Predictions of a model fitted to DFT for real and hypothetical materials (not calculations):

When the lead manganese chloride PbMnCl$_{4}$ (I4$_{1}$/amd) is calculated with ML-HSE06, the predicted band gap is 4.7 eV.
When Ca3Hf3ZrAl2O14 (P-3m1) is calculated with ML-HSE06, the predicted band gap is 5.4 eV.